Estimates for ideal, clean interfaces

{"compound": "Ce(001) on SrMoO4(001) (scheelite structure)", "method": "ML-predicted r2SCAN+rVV10", "remark": "this method failed a lab check: a work of adhesion's change between two substrates", "work of separation (WoS) [J/m^2]": 1.39}
{"compound": "Mo3Ge(111)/TbN(100) junction", "method": "ML-predicted r2SCAN+rVV10", "remark": "this method failed a lab check: work of separation", "work of interfacial separation [J/m^2]": 2.84}
{"compound": "B13C2(01-15)/Sn(101) junction", "method": "ML-predicted r2SCAN+rVV10", "work of interfacial separation [J/m^2]": 1.83}
{"compound": "R-3m PdCoO2(0001) on P63/mmc Co(0001)", "method": "ML-predicted r2SCAN+rVV10", "work of interfacial separation [J/m^2]": 4.61}
{"compound": "ThNiSn(110)/ilmenite-type CaSnO3(10-14) junction", "method": "ML-predicted r2SCAN+rVV10", "work of interfacial separation [J/m^2]": 2.25}
{"compound": "CuS(0001)/Hf5Te4(110) junction", "method": "ML-predicted r2SCAN+rVV10", "work of interfacial separation [J/m^2]": 1.57}
{"compound": "AlAs(110)/Cu3TaTe4(110) junction", "method": "ML-predicted r2SCAN+rVV10", "work of interfacial separation [J/m^2]": 0.72}
{"compound": "SrAg5(0001)/NbO(100) junction", "method": "ML-predicted r2SCAN+rVV10", "work of interfacial separation [J/m^2]": 2.19}
{"compound": "LiO(10-12)/hexagonal MoTe2(0001) junction", "method": "ML-predicted r2SCAN+rVV10", "work of interfacial separation [J/m^2]": 0.38}
{"compound": "BiO2(100)/BiNbO4(010) junction", "method": "ML-predicted r2SCAN+rVV10", "work of interfacial separation [J/m^2]": 1.79}
{"compound": "InGaSb2(001) [zincblende (100)]/CaCd2Sb2(10-11) junction", "method": "ML-predicted r2SCAN+rVV10", "work of interfacial separation [J/m^2]": 0.64}
{"compound": "Mo2GaC(0001)/CaGeN2(101) junction", "method": "ML-predicted r2SCAN+rVV10", "remark": "this method failed a lab check: work of separation", "work of interfacial separation [J/m^2]": 2.82}
{"compound": "Ag3PS4(100)/SnO2(100) junction", "method": "ML-predicted r2SCAN+rVV10", "work of interfacial separation [J/m^2]": 0.43}
{"compound": "Pm-3m BaNbO3(100) on P63/mmc Pt2B(0001)", "method": "ML-predicted r2SCAN+rVV10", "work of interfacial separation [J/m^2]": 2.37}
{"compound": "Ir(111) on YVO4(100) (zircon structure)", "method": "ML-predicted r2SCAN+rVV10", "remark": "this method failed a lab check: a work of adhesion's change between two substrates", "work of separation (WoS) [J/m^2]": 0.99}
{"compound": "RbErS2(0001)/MgTiO3(0001) junction", "method": "ML-predicted r2SCAN+rVV10", "work of interfacial separation [J/m^2]": 0.53}
{"compound": "ZrGe(110)/CdP2(100) junction", "method": "ML-predicted r2SCAN+rVV10", "remark": "this method failed a lab check: work of separation", "work of interfacial separation [J/m^2]": 1.3}
{"compound": "NiSi2(111)/Cr3Si(110) junction", "method": "ML-predicted r2SCAN+rVV10", "work of interfacial separation [J/m^2]": 4.67}
{"compound": "fcc Co(111)/CuAl2(110) junction", "method": "ML-predicted r2SCAN+rVV10", "work of interfacial separation [J/m^2]": 3.71}
{"compound": "Ti(10-10)/Sr2Sn(001) junction", "method": "ML-predicted r2SCAN+rVV10", "remark": "this method failed a lab check: work of separation", "work of interfacial separation [J/m^2]": 1.83}
{"compound": "Fm-3m TiC(100) on Pmmn Cu3Al(001)", "method": "ML-predicted r2SCAN+rVV10", "work of interfacial separation [J/m^2]": 2.11}
{"compound": "NbP(103)/Nb2B3(010) junction", "method": "ML-predicted r2SCAN+rVV10", "work of interfacial separation [J/m^2]": 4.25}
{"compound": "bcc W(110)/Ge4As2Te7(0001) junction", "method": "ML-predicted r2SCAN+rVV10", "remark": "this method failed a lab check: work of separation", "work of interfacial separation [J/m^2]": 2.03}
{"compound": "Ta2Te3(20-1)/VNi3(101) junction", "method": "ML-predicted r2SCAN+rVV10", "work of interfacial separation [J/m^2]": 1.83}
{"compound": "Ba(110) on Sr-terminated SrZrO3(010) (orthorhombic perovskite structure)", "method": "ML-predicted r2SCAN+rVV10", "remark": "this method failed a lab check: a work of adhesion's change between two substrates", "work of separation (WoS) [J/m^2]": 0.82}
{"compound": "YNi2(111)/TmAu(111) junction", "method": "ML-predicted r2SCAN+rVV10", "work of interfacial separation [J/m^2]": 3.26}
{"compound": "P63mc MoN(11-20) on P-4m2 Ga2AsP(100) [zincblende (110)]", "method": "ML-predicted r2SCAN+rVV10", "remark": "this method failed a lab check: work of separation", "work of interfacial separation [J/m^2]": 1.88}
{"compound": "CoPt(001)/Cu2CdSiTe4(103) junction", "method": "ML-predicted r2SCAN+rVV10", "remark": "this method failed a lab check: work of separation", "work of interfacial separation [J/m^2]": 2.68}
{"compound": "FeSi(110)/ZnGeP2(110) junction", "method": "ML-predicted r2SCAN+rVV10", "work of interfacial separation [J/m^2]": 2.11}
{"compound": "Co2FeAl(100)/Cu2ZnSnSe4(100) junction", "method": "ML-predicted r2SCAN+rVV10", "remark": "this method failed a lab check: work of separation", "work of interfacial separation [J/m^2]": 2.52}
{"compound": "I4/mmm MoSi2(101) on Fm-3m PbS(100)", "method": "ML-predicted r2SCAN+rVV10", "remark": "this method failed a lab check: work of separation", "work of interfacial separation [J/m^2]": 1.3}
{"compound": "orthorhombic BaTiO3(100)/BaZnOS(010) junction", "method": "ML-predicted r2SCAN+rVV10", "work of interfacial separation [J/m^2]": 0.61}